At the ML-DFT-r2SCAN level, indium disilicate (211) in Fd3̄m shows an IP of 6.5 eV. At the ML-DFT-r2SCAN level, the (131) surface of cesium copper oxide (Cs₃Cu₂O₅) in Cmcm shows an IP of 3.8 eV. At the ML-DFT-r2SCAN level, ordered CaTe₀.₇₅Se₀.₂₅ (114) in P4̄m2 shows an IP of 5.3 eV. According to ML-DFT-r2SCAN, ordered Ba₀.₅Sr₀.₅LaGaO₄ (101̄) in P2₁ has an IP of 5.2 eV.